Approximate values from a learned model for real and hypothetical materials (not first-principles results).

Rh3Hf (P4/mmm), (001) surface / ML-DFT (r2SCAN) / surface energy per unit area 2.47 J/m2
GdO9Rb2Sc3Sn2 (P2/m) / ML-hybrid DFT (HSE06) / estimated energy band gap 2.94 eV
NaGaBr3 (P21/m) / ML-r2SCAN+rVV10 (remark: without LO-TO splitting) / highest optical phonon frequency at Γ 285 1/cm
La0.5Y0.5GaO3/SrHfO3 heterojunction (substrate: LaGaO3(001)) / an ML model of a dielectric-dependent hybrid + spin-orbit coupling (remark: this method failed a lab check) / conduction band offset ΔEc (positive if lower in the first layer) 0.09 eV